Estimated by a model fitted to DFT

crystal	symmetry	system	functional	remark	result
hcp Co	-	C_Co + V_Co complex	ML-r2SCAN	-	migration barrier 0.97 eV
monoclinic ZrO2	-	nearest-neighbor pair of a lithium interstitial and interstitial hydrogen	ML-estimated HSE06	shallow levels aren't counted	ε(+2/0) above the valence band maximum 3.71 eV
diamond	-	Mg substituting for C in the first coordination shell of substitutional Bi on the C site	ML-HSE06	-	pair binding energy (Bi_C(+1) + Mg_C(0) → Bi_C–Mg_C(+1)) 5.54 eV
β-Si3N4	-	Y occupying one Si site and the S_N substitutional defect side by side	ML-estimated HSE06	-	binding energy (Fermi level at the valence band's top) 0.57 eV
wurtzite AlN	P63mc	Zn_Al-Be_i complex	ML-HSE06	-	binding energy (positive if they attract) (Zn_Al(-1) + Be_i(+2) → Zn_Al–Be_i(+1)) 1.76 eV
silicon	-	Ga substituting for Si immediately neighbouring one Se atom in place of a host Si atom	ML-HSE06	-	binding energy (positive if they attract) (between neutral defects) 1.89 eV
wurtzite GaN	-	nearest-neighbour pair of I substituting for N and an extra Ga atom between lattice sites	surrogate HSE06	shallow levels aren't counted	+3/+1 charge-state transition energy above the VBM 2.27 eV
α-quartz SiO2	P3221	1NN complex of a single C atom replacing Si with Si occupying one O site	surrogate HSE06	-	binding energy (positive if they attract) (C_Si(0) + Si_O(+1) → C_Si–Si_O(+1)) 3.88 eV
Hf0.5Zr0.5O2 in hafnia's polar orthorhombic form, with Hf and Zr in alternate (001) planes	-	complex of carbon in place of one zirconium atom and silicon replacing a zirconium atom	surrogate HSE06	-	association energy for C_Zr(+1) + Si_Zr(+1) → C_Zr–Si_Zr(+2) 1.03 eV
2H-WSe2	-	C_i defect directly beside Re at a site normally held by W	ML-HSE06	-	binding energy, neutral complex from neutral partners 0.77 eV
Y2O3	-	diffusing F interstitials in charge state +1, bixbyite	ML-estimated HSE06	-	migration enthalpy 2.37 eV
2H-WS2	P63/mmc	I_S-S_i pair	ML-predicted HSE06	-	energy lowering upon pairing, I_S(+1) + S_i(-1) → I_S–S_i(0) 0.35 eV
zinc-blende GaAs	F-43m	interstitial N paired with the Si-on-Ga substitution at nearest-neighbour distance	surrogate HSE06	-	binding energy (positive if they attract) (Fermi level at mid-gap) 0.93 eV
molybdenite (MoS2)	P63/mmc	Ti_Mo-W_Mo pair	ML-estimated HSE06	shallow levels aren't counted	depth of the -1/-2 level below the CBM 0.78 eV
polar orthorhombic HfO2	-	substitutional Re on the Hf site directly beside N at an interstitial site	ML-predicted HSE06	shallow levels aren't counted	-3/-4 charge-state transition energy above the VBM 5.37 eV
ZnSe	F-43m	F_Se + V_Se complex in charge state +1, zinc-blende	ML-predicted HSE06	-	migration energy 2.26 eV
A-La2O3	-	complex of an extra O atom between lattice sites and P occupying one O site at nearest-neighbour separation	estimated HSE06	shallow levels aren't counted	location of ε(+5/+3) above the valence band edge 1.81 eV
θ-Al2O3	-	Mn at a site normally held by Al and a vacancy left by a missing Al atom side by side	ML-HSE06	-	energy lowering upon pairing, Mn_Al(+1) + v_Al(-1) → Mn_Al–v_Al(0) 1.16 eV
4H-SiC	-	Mg on the Si site beside B in place of one C atom	ML-predicted HSE06	-	binding energy (positive if they attract) (B_C(0) + Mg_Si(0) → B_C–Mg_Si(0)) 1.4 eV
hafnon, HfSiO4	-	substitutional F on the O site directly beside the Cu_i defect	ML-predicted HSE06	-	equilibrium binding energy at mid-gap -0.21 eV
bixbyite Sc2O3	-	Hf_Sc substitution next to Si in place of one Sc atom	ML-HSE06	shallow levels aren't counted	0/-2 level, VBM-referenced 5.35 eV
TiO2	I41/amd	Ge migration by the interstitial mechanism, anatase, charge +2	ML-predicted r2SCAN	-	kinetic barrier to long-range diffusion 1.16 eV
Ge-I	-	Bi on Ge's site next to interstitial Ni	surrogate HSE06	-	binding energy (positive if they attract) (Bi_Ge(+1) + Ni_i(0) → Bi_Ge–Ni_i(+1)) -0.1 eV
ZnS	-	Nb(Zn) diffusing via V(Zn) in charge state -1, zinc-blende	estimated HSE06	-	migration barrier 1.75 eV